Learned estimates of DFT results for real and hypothetical materials (not simulated directly):

We ran ML-r²SCAN+rVV10 with HSE06 band edges on a cubic CoSi (110)/cubic ZnGa₂O₄ (110) stack (remark: this method failed a lab check) and found that its n-SBH is 0.75 eV.